Machine-learning estimates, not calculations

Calculations on Be on Hf's site next to Sc on Hf's site in monoclinic HfO2 (P21/c) with ML-estimated hybrid DFT (HSE06) yield an E<sub>b</sub> (Fermi level at the host's own trapped hole's level, isolated defects minus complex) of 0.72 eV.
Calculations on C<sub>Ga</sub>-Ti<sub>Ga</sub> in alpha-GaN with estimated hybrid DFT (HSE06) yield an E<sub>b</sub> ((C<sub>Ga</sub>-Ti<sub>Ga</sub>) (q = +1) from C<sub>Ga</sub> (q = +1) + Ti<sub>Ga</sub> (q = 0), isolated defects minus complex) of 0.43 eV.
Calculations on Cl<sub>Si</sub>-N<sub>C</sub> in 4H-SiC with ML-predicted hybrid DFT (HSE06) yield an E<sub>b</sub> ((Cl<sub>Si</sub>-N<sub>C</sub>) (q = +1) from Cl<sub>Si</sub> (q = 0) + N<sub>C</sub> (q = +1), isolated defects minus complex) of 1.29 eV.
With estimated hybrid DFT (HSE06), we obtain for P on B's site next to Si on B's site in BN (F-43m) an E<sub>b</sub> (neutral defects, isolated defects minus complex) of 0.87 eV.
With ML-predicted hybrid DFT (HSE06), we obtain for Be on Ga's site next to interstitial Co in beta-Ga2O3 (C2/m) an E<sub>b</sub> (neutral defects, isolated defects minus complex) of 4.03 eV.
Calculations on I on As's site next to In on Ga's site in zinc-blende GaAs (F-43m) with ML-predicted hybrid DFT (HSE06) yield an E<sub>b</sub> ((I<sub>As</sub>-In<sub>Ga</sub>) (q = 0) from I<sub>As</sub> (q = 0) + In<sub>Ga</sub> (q = 0), isolated defects minus complex) of 0.17 eV.
With ML-predicted hybrid DFT (HSE06), we obtain for N<sub>O</sub>-Cu<sub>i</sub> in monoclinic ZrO<sub>2</sub> an E<sub>b</sub> (neutral defects, isolated defects minus complex) of 3.93 eV.
With surrogate hybrid DFT (HSE06), we obtain for P on O's site next to a vacancy of O in hexagonal La2O3 (P-3m1) an E<sub>b</sub> ((P<sub>O</sub>-V<sub>O</sub>) (q = 0) from P<sub>O</sub> (q = -1) + V<sub>O</sub> (q = +1), isolated defects minus complex) of 0.56 eV.
Calculations on C on Si's site next to interstitial vanadium (V, which isn't a vacancy) in diamond cubic Si (Fd-3m) with ML-predicted hybrid DFT (HSE06) yield an E<sub>b</sub> (Fermi level in the middle of the gap, isolated defects minus complex) of 0.08 eV.
Calculations on Be<sub>Al</sub>-Y<sub>Al</sub> in corundum (Al<sub>2</sub>O<sub>3</sub>) with ML-predicted hybrid DFT (HSE06) yield an E<sub>b</sub> (Fermi level in the middle of the gap, isolated defects minus complex) of 0.27 eV.